* crystalline NbSc/amorphous SiO₂ interface: ML-r²SCAN (remark: a learned potential made the glass; this method failed a lab check) effective gate work function φm,eff 3.41 eV
* Co₃Bi/amorphous SiO₂ interface: ML-r²SCAN (remark: a learned potential made the glass; this method failed a lab check) effective gate work function φm,eff 4.10 eV
* largely disordered MgSr on amorphous ZrO2: ML-r²SCAN (remark: a learned potential made the glass; this method failed a lab check) effective gate work function φm,eff 3.45 eV
* crystalline Ir3Ag on amorphous HfO2 with 4.5 O/nm² between them: ML-r²SCAN (remark: a learned potential made the glass; this method failed a lab check) effective gate work function φm,eff 5.65 eV
* Mo3Si on amorphous Al2O3 with 4.5 O/nm² between them: ML-r²SCAN (remark: a learned potential made the glass; this method failed a lab check) effective gate work function φm,eff 4.66 eV
* crystalline CrMo/amorphous ZrO₂ interface, interfacial oxygen 7 nm⁻²: ML-r²SCAN (remark: a learned potential made the glass; this method failed a lab check) effective gate work function φm,eff 4.31 eV
* Sc/amorphous Al₂O₃ interface: ML-r²SCAN (remark: a learned potential made the glass; this method failed a lab check) effective gate work function φm,eff 3.44 eV
* crystalline V3Ta on amorphous Al2O3 with 4.5 O/nm² between them: ML-r²SCAN (remark: a learned potential made the glass; this method failed a lab check) effective gate work function φm,eff 4.00 eV
* Zn₃Nb/amorphous HfO₂ interface: ML-r²SCAN (remark: a learned potential made the glass; this method failed a lab check) effective gate work function φm,eff 3.81 eV
* crystalline HfZrN2 on amorphous SiO2: ML-r²SCAN (remark: a learned potential made the glass; this method failed a lab check) effective gate work function φm,eff 4.47 eV
* crystalline Hf₃W/amorphous ZrO₂ interface, interfacial oxygen 4.5 nm⁻²: ML-r²SCAN (remark: a learned potential made the glass; this method failed a lab check) effective gate work function φm,eff 3.56 eV
* HfNi/amorphous Al₂O₃ interface, interfacial oxygen 4.5 nm⁻²: ML-r²SCAN (remark: a learned potential made the glass; this method failed a lab check) effective gate work function φm,eff 3.86 eV
* RuTa/amorphous Al₂O₃ interface, interfacial oxygen 4.5 nm⁻²: ML-r²SCAN (remark: a learned potential made the glass; this method failed a lab check) effective gate work function φm,eff 4.49 eV
* In₃Pt/amorphous ZrO₂ interface: ML-r²SCAN (remark: a learned potential made the glass; this method failed a lab check) effective gate work function φm,eff 4.00 eV
* crystalline MoTiN2 on amorphous HfSiO4 with 4.5 O/nm² between them: ML-r²SCAN (remark: a learned potential made the glass; this method failed a lab check) effective gate work function φm,eff 5.59 eV
* largely disordered La₃Ru/amorphous Al₂O₃ interface: ML-r²SCAN (remark: a learned potential made the glass; this method failed a lab check) effective gate work function φm,eff 3.23 eV